Estimates for ideal, clean interfaces

1. Nb5Se4(100) covered by Nb2Se3(10-1): ML-r²SCAN+rVV10 work of separation W_sep 0.6 J m-2
2. Ba3P4(010) covered by CoGe2(111): ML-r²SCAN+rVV10 (remark: this method failed a lab check: work of separation) work of separation W_sep 1.4 J m-2
3. SrSn(001) covered by β-MoTe2(001): ML-r²SCAN+rVV10 work of separation W_sep 0.6 J m-2
4. P6/mmm LaGa2(10-11) on P-6m2 NbN(10-10): ML-r²SCAN+rVV10 work of separation W_sep 2.1 J m-2